These calculated values have been blurred a little, so none is exact

compound & case & theory & transition level above valence band (+2/+1) [eV] \\
\hline
bixbyite yttrium sesquioxide & Si_Y–Al_Y center & approximate HSE06 & 1.34 \\